Surrogate-model predictions

compound & system & functional & result \\
\hline
ferroelectric orthorhombic HfO$_{2}$ & Hf$_\text{i}$–Cu$_\text{Hf}$ center & estimated HSE & binding energy (positive if they attract) (Cu_Hf(-3) + Hf_i(+1) → Cu_Hf–Hf_i(-2)) 2.1 eV \\
4H-SiC & Li$_\text{i}$–K$_\text{Si}$ center & ML-estimated HSE & binding energy (positive if they attract) (K_Si(-1) + Li_i(+1) → K_Si–Li_i(0)) 1.61 eV \\